Estimated by a model fitted to DFT

With ML-estimated r²SCAN+rVV10, we obtain for Pm-3m TmAu(110)/Fm-3m CaSe(100) (remark: this method failed a lab check: work of separation) an interfacial work of separation of 0.84 J/m2.